ML estimates for real and hypothetical materials

crystal & space group & system & theory & result \\
\hline
SrGaSiH & P3m1 & (11-20) surface & ML-r2SCAN+rVV10 & ionisation energy 4.02 eV \\
Mg₉Zr₁₅Pd₅Pb₂ & I4 & - & ML-r2SCAN+rVV10, quasi-harmonic to first order & αV/3 at room temperature (r2SCAN) 10.0 ×10⁻⁶ K⁻¹ \\